Surrogate-model predictions

{"formula": "Bi(01-15) on top of Ba2ZrO4(001)", "xc": "ML-estimated r²SCAN+rVV10", "remark": "this method failed a lab check: work of separation", "work of interfacial separation [J/m²]": 0.41}
{"formula": "Au(100) on top of Al(100)", "xc": "ML-estimated r²SCAN+rVV10", "work of interfacial separation [J/m²]": 3}
{"formula": "Na(110) on top of AuSn(10-10)", "xc": "ML-estimated r²SCAN+rVV10", "work of interfacial separation [J/m²]": 1.37}
{"formula": "Ba(110) on TaC(110) (rock salt structure)", "xc": "ML-estimated r²SCAN+rVV10", "remark": "this method has passed no lab check, and failed one on pairs that react", "work of separation (WoS) [J/m²]": 2.56}
{"formula": "IrO2(110) on top of NiAl(110)", "xc": "ML-estimated r²SCAN+rVV10", "work of interfacial separation [J/m²]": 3}
{"formula": "LaSb(100) on top of ZrSi2(001)", "xc": "ML-estimated r²SCAN+rVV10", "work of interfacial separation [J/m²]": 1.28}
{"formula": "AlInN2(100) [wurtzite (11-20)] on top of HgCdO2(010)", "xc": "ML-estimated r²SCAN+rVV10", "work of interfacial separation [J/m²]": 1.77}
{"formula": "NdS2(100) on top of WSe2(0001)", "xc": "ML-estimated r²SCAN+rVV10", "work of interfacial separation [J/m²]": 0.38}
{"formula": "P63/mmc RhTe(10-10) on P63/mmc MoSe2(0001)", "xc": "ML-estimated r²SCAN+rVV10", "remark": "this method failed a lab check: work of separation", "work of interfacial separation [J/m²]": 0.31}
{"formula": "PdCoO2(01-12) on top of Sb(0001)", "xc": "ML-estimated r²SCAN+rVV10", "work of interfacial separation [J/m²]": 0.84}
{"formula": "Cu2HgSiTe4(110) on top of trigonal GeO2(01-11)", "xc": "ML-estimated r²SCAN+rVV10", "work of interfacial separation [J/m²]": 1.22}
{"formula": "P63mc CuI(11-20) on C2/c Ta2O5(111)", "xc": "ML-estimated r²SCAN+rVV10", "work of interfacial separation [J/m²]": 0.37}
{"formula": "Fe3Si(111) on top of LaOF(101)", "xc": "ML-estimated r²SCAN+rVV10", "remark": "this method failed a lab check: work of separation", "work of interfacial separation [J/m²]": 1.73}
{"formula": "TiRu(100) on top of Ag2BaSnS4(001)", "xc": "ML-estimated r²SCAN+rVV10", "remark": "this method failed a lab check: work of separation", "work of interfacial separation [J/m²]": 2.85}
{"formula": "P6/mmm FeSn(0001) on P63/mmc Ho(0001)", "xc": "ML-estimated r²SCAN+rVV10", "work of interfacial separation [J/m²]": 3.26}
{"formula": "Hf2S(0001) on top of ZnTe(100)", "xc": "ML-estimated r²SCAN+rVV10", "remark": "this method failed a lab check: work of separation", "work of interfacial separation [J/m²]": 2.24}